These calculated values have been blurred a little, so none is exact

With approximate DFT-HSE06, we obtain for Al_{Si}–Co_{i} in Si an E_bind (Fermi energy at mid-gap, > 0 is attractive) of 0.71 eV.